Estimates for ideal, clean interfaces

Within ML-estimated r2SCAN+rVV10, Fd-3m YNi2(111) on P-3m1 BaMg2Bi2(0001) (remark: this method failed a lab check: work of separation) is found to have an ideal work of separation (W_sep) of 2.09 J m⁻².

Within ML-estimated r2SCAN+rVV10, HfTe₂(0001) (P3̄m1)/MnAl(001) (P4/mmm) is found to have an ideal work of separation (W_sep) of 1.17 J m⁻².

Mg(101̄1) (P6₃/mmc)/Ta₅B₆(010) (Cmmm) was studied in ML-estimated r2SCAN+rVV10, where its ideal work of separation (W_sep) equals 2.92 J m⁻².

Within ML-estimated r2SCAN+rVV10, Nb₅Se₄(100) (I4/m)/MgCN₂(011̄2) (R3̄m) (remark: this method failed a lab check: work of separation) is found to have an ideal work of separation (W_sep) of 0.18 J m⁻².

Within ML-estimated r2SCAN+rVV10, FePd(101) (P4/mmm)/Ba₄Sb₂O(001) (I4/mmm) (remark: this method failed a lab check: work of separation) is found to have an ideal work of separation (W_sep) of 1.31 J m⁻².

a film of Rh(001) on ilmenite-type MgTiO₃(101̄4) was studied in ML-estimated r2SCAN+rVV10 (remark: this method failed a lab check: a work of adhesion's change between two substrates), where its separation work equals 1.34 J m⁻².

Cmc21 Rb2S3(110) on Cmc21 K2Se3(110) was studied in ML-estimated r2SCAN+rVV10, where its ideal work of separation (W_sep) equals 0.57 J m⁻².

Within ML-estimated r2SCAN+rVV10, PrScO₃(101) (Pnma)/Cu₃VSe₄(100) (P4̄3m) is found to have an ideal work of separation (W_sep) of 1.19 J m⁻².

Within ML-estimated r2SCAN+rVV10, Os(0001) (P6₃/mmc)/Sr₂NI(101̄4) (R3̄m) (remark: this method failed a lab check: work of separation) is found to have an ideal work of separation (W_sep) of 0.95 J m⁻².

Within ML-estimated r2SCAN+rVV10, P6/mmm ThIr5(0001) on P63/mmc VP(10-10) is found to have an ideal work of separation (W_sep) of 4.19 J m⁻².

Within ML-estimated r2SCAN+rVV10, CsPbBr₃(100) (Pm3̄m)/Pb₂ZrTiO₆(110) (I4mm) [perovskite (100)] is found to have an ideal work of separation (W_sep) of 1.01 J m⁻².

MgB₂(101̄0) (P6/mmm)/MgO(100) (Fm3̄m) was studied in ML-estimated r2SCAN+rVV10 (remark: this method failed a lab check: work of separation), where its ideal work of separation (W_sep) equals 2.11 J m⁻².